## Ir(111) on Ga2O3(11−20) (corundum structure)
ML-r2SCAN+rVV10 with HSE06 band edges results
electron barrier: 1.27 eV

## Al3Sc(111) on SiO2(0001) (quartz structure)
ML-r2SCAN+rVV10 with HSE06 band edges results
electron barrier: 2.26 eV